Task: estimate the ML-r2SCAN+rVV10 result for AgGa₅Se₈ (P4̄2m, No. 111) (for T = 300 K).
Answer: phonon frequency at which cumulative κ_lat reaches 50% of the total 38.1 1/cm

Q: What does ML-r2SCAN+U give for MnGe(ZrO4)2 (Cc) (at 300 K)?
A: The phonon frequency at which cumulative κ_lat reaches 50% of the total is 77.3 1/cm.

Task: estimate the ML-DFT-r2SCAN result for CrAl(BO₃)₂ (R3̄, No. 148) (for T = 300 K).
Answer: phonon frequency at which cumulative κ_lat reaches 50% of the total 151 1/cm

Task: estimate the ML-r2SCAN+rVV10 result for GaTeI (Pnnm, No. 58) (for T = 300 K).
Answer: phonon frequency at which cumulative κ_lat reaches 50% of the total 31.6 1/cm

Q: What does ML-DFT-r2SCAN give for TmLa2O4Cl (P4/mmm) (at 300 K)?
A: The phonon frequency at which cumulative κ_lat reaches 50% of the total is 65.7 1/cm.

Task: estimate the ML-DFT-r2SCAN result for LiMgN (lithium magnesium nitride) (P2₁/c, No. 14) (for T = 300 K).
Answer: phonon frequency at which cumulative κ_lat reaches 50% of the total 117 1/cm

Task: estimate the ML-DFT-r2SCAN result for Mn3F8 (P21/c) (at 300 K).
Answer: phonon frequency at which cumulative κ_lat reaches 50% of the total 57.4 1/cm

Q: What does ML-DFT-r2SCAN give for KH₂C₅O₄ (P1̄, No. 2) (for T = 300 K)?
A: The phonon frequency at which cumulative κ_lat reaches 50% of the total is 50.8 1/cm.

Task: estimate the ML-r2SCAN+rVV10 result for ordered Ba₀.₆Sr₀.₄Cl₂ (P42₁2, No. 90) (for T = 300 K).
Answer: phonon frequency at which cumulative κ_lat reaches 50% of the total 28.5 1/cm

Task: estimate the ML-DFT-r2SCAN result for Cs₂GeF₆ (caesium hexafluorogermanate) (P3̄m1, No. 164) (for T = 300 K).
Answer: phonon frequency at which cumulative κ_lat reaches 50% of the total 39.1 1/cm

Q: What does ML-r2SCAN+U give for BaSr₃Bi₂Sb₂O₁₂ (Pmmn, No. 59) (for T = 300 K)?
A: The phonon frequency at which cumulative κ_lat reaches 50% of the total is 53.3 1/cm.

Q: What does ML-DFT-r2SCAN give for aluminogermanate sodalite Li₄Al₃Ge₃O₁₂Cl (for T = 300 K)?
A: The phonon frequency at which cumulative κ_lat reaches 50% of the total is 47.2 1/cm.

Q: What does ML-DFT-r2SCAN give for BeSnHgAs₄O₂ (I4̄2d, No. 122) (for T = 300 K)?
A: The phonon frequency at which cumulative κ_lat reaches 50% of the total is 36.7 1/cm.

Q: What does ML-DFT-r2SCAN give for Ba₂Lu(CO₃)₂F₃ (Pbcn, No. 60) (for T = 300 K)?
A: The phonon frequency at which cumulative κ_lat reaches 50% of the total is 40.8 1/cm.

Task: estimate the ML-r2SCAN+U result for Mn₃Be₆Fe₁₀O₂₁ (C2/c, No. 15) (for T = 300 K).
Answer: phonon frequency at which cumulative κ_lat reaches 50% of the total 70.0 1/cm

Task: estimate the ML-r2SCAN+rVV10 result for GaGeAsS (P3m1, No. 156) (for T = 300 K).
Answer: phonon frequency at which cumulative κ_lat reaches 50% of the total 61.5 1/cm

Task: estimate the ML-r2SCAN+U result for Mg₂HgGe₄PbO₁₂ (C2/c, No. 15) (for T = 300 K).
Answer: phonon frequency at which cumulative κ_lat reaches 50% of the total 47.9 1/cm

Task: estimate the ML-DFT-r2SCAN result for Cs₄RbLiGa₂F₁₂ (R3̄m, No. 166) (for T = 300 K).
Answer: phonon frequency at which cumulative κ_lat reaches 50% of the total 30.4 1/cm

Q: What does ML-r2SCAN+rVV10 give for PaSe₃ (P2₁/m, No. 11) (for T = 300 K)?
A: The phonon frequency at which cumulative κ_lat reaches 50% of the total is 33.2 1/cm.

Task: estimate the ML-r2SCAN+U result for CrGeNbO₆ (P4₂nm, No. 102) (for T = 300 K).
Answer: phonon frequency at which cumulative κ_lat reaches 50% of the total 93 1/cm

Task: estimate the ML-DFT-r2SCAN result for Pb₂Ga₄SiO₁₀ (Fdd2, No. 43) (for T = 300 K).
Answer: phonon frequency at which cumulative κ_lat reaches 50% of the total 48.9 1/cm

Q: What does ML-r2SCAN+U give for ZnSn4O5 (C2/m) (at 300 K)?
A: The phonon frequency at which cumulative κ_lat reaches 50% of the total is 39.2 1/cm.

Q: What does ML-DFT-r2SCAN give for C₂₀H₁₇ClN₂O₄ (P1, No. 1) (for T = 300 K)?
A: The phonon frequency at which cumulative κ_lat reaches 50% of the total is 43.8 1/cm.

Q: What does ML-r2SCAN+rVV10 give for Ba(H₂PO₂)₂ (barium phosphinate) (C2/c, No. 15) (for T = 300 K)?
A: The phonon frequency at which cumulative κ_lat reaches 50% of the total is 39.8 1/cm.

Task: estimate the ML-DFT-r2SCAN result for BaMoO4 (I41/a) (at 300 K).
Answer: phonon frequency at which cumulative κ_lat reaches 50% of the total 47.5 1/cm

Q: What does ML-r2SCAN+U give for C4H8O8V (P2/m) (at 300 K)?
A: The phonon frequency at which cumulative κ_lat reaches 50% of the total is 59.6 1/cm.

Q: What does ML-r2SCAN+U give for SrAlF₄ (I4/mcm, No. 140) (for T = 300 K)?
A: The phonon frequency at which cumulative κ_lat reaches 50% of the total is 54.6 1/cm.

Q: What does ML-DFT-r2SCAN give for LaIrF₆ (P3̄1c, No. 163) (for T = 300 K)?
A: The phonon frequency at which cumulative κ_lat reaches 50% of the total is 36.4 1/cm.

Q: What does ML-DFT-r2SCAN give for MnSiAg₂Te₂S₂ (Pmma, No. 51) (for T = 300 K)?
A: The phonon frequency at which cumulative κ_lat reaches 50% of the total is 22.6 1/cm.

Q: What does ML-DFT-r2SCAN give for CdGaPS (R3m, No. 160) (for T = 300 K)?
A: The phonon frequency at which cumulative κ_lat reaches 50% of the total is 51.5 1/cm.

Task: estimate the ML-DFT-r2SCAN result for CaYO(BO3) (Pnma) (at 300 K).
Answer: phonon frequency at which cumulative κ_lat reaches 50% of the total 73.6 1/cm

Q: What does ML-DFT-r2SCAN give for CaSn₂O₅ (Cmce, No. 64) (for T = 300 K)?
A: The phonon frequency at which cumulative κ_lat reaches 50% of the total is 65.1 1/cm.